Machine-learning estimates, not calculations

Within ML-predicted r2SCAN+rVV10, Ca(111) on Sr-ended SrMoO3(001) (cubic perovskite structure) (remark: this method has passed no lab check, and failed one on pairs that react) is found to have an ideal work of separation of 1.09 J m⁻².

Within ML-predicted r2SCAN+rVV10, TmMg(110) deposited on RbLuO₂(10-14) (remark: this method failed a lab check: work of separation) is found to have an ideal work of separation of 1.15 J m⁻².

LaRhO₃(100) deposited on CsPbCl₃(110) was studied in ML-predicted r2SCAN+rVV10, where its ideal work of separation equals 1.09 J m⁻².

Sc₂C(01-11) deposited on YbSi₂(11-20) was studied in ML-predicted r2SCAN+rVV10, where its ideal work of separation equals 1.79 J m⁻².

Within ML-predicted r2SCAN+rVV10, Pm-3m YZn(110) on Fm-3m RbI(100) (remark: this method failed a lab check: work of separation) is found to have an ideal work of separation of 0.53 J m⁻².

Within ML-predicted r2SCAN+rVV10, TiSi(110) deposited on LuRh₂(110) is found to have an ideal work of separation of 4.55 J m⁻².

Within ML-predicted r2SCAN+rVV10, CoAl(110) on MgTiO3(0001) (ilmenite structure) (remark: this method failed a lab check: a work of adhesion's change between two substrates) is found to have an ideal work of separation of 0.76 J m⁻².

Within ML-predicted r2SCAN+rVV10, Cr(100) deposited on NbRu(111) is found to have an ideal work of separation of 4.03 J m⁻².

CoGa(110) deposited on HgCdTe₂(100) [zincblende (110)] was studied in ML-predicted r2SCAN+rVV10 (remark: this method failed a lab check: work of separation), where its ideal work of separation equals 1.16 J m⁻².

the Cr(110)–C-terminated Ti₃AlC(001) interface was studied in ML-predicted r2SCAN+rVV10 (remark: this method has passed no lab check, and failed one on pairs that react), where its ideal work of separation equals 3.64 J m⁻².

Within ML-predicted r2SCAN+rVV10, Zn₃Mo₂O₉(001) deposited on NaYS₂(0001) is found to have an ideal work of separation of 0.59 J m⁻².

Within ML-predicted r2SCAN+rVV10, NbSi₂(10-10) deposited on AlInP₂(112) [zincblende (110)] (remark: this method failed a lab check: work of separation) is found to have an ideal work of separation of 1.67 J m⁻².

Within ML-predicted r2SCAN+rVV10, Ag(111) deposited on HfW₂(111) is found to have an ideal work of separation of 3.16 J m⁻².

Ti₅Si₃(10-11) deposited on CaAgAs(10-10) was studied in ML-predicted r2SCAN+rVV10 (remark: this method failed a lab check: work of separation), where its ideal work of separation equals 2.57 J m⁻².

Within ML-predicted r2SCAN+rVV10, HfW₂(111) deposited on ZrTe₂(0001) is found to have an ideal work of separation of 2.09 J m⁻².

Within ML-predicted r2SCAN+rVV10, Ti₂AlC(0001) deposited on InNbO₄(010) (remark: this method failed a lab check: work of separation) is found to have an ideal work of separation of 3.89 J m⁻².